According to ML-DD-RSH-CAM, Ga_Ti in Ti₂BaS₅ (space group Pnma, No. 62) (remark: further charges may be stable) has a transition level above valence band (0/-1) of 0.59 eV.
According to ML-r2SCAN+rVV10 with HSE06 band edges, Mg on Cs's site in CsTbS2 (space group R-3m) (remark: further charges may be stable; 4f levels left out) has a transition level above valence band (0/-1) of 2.81 eV.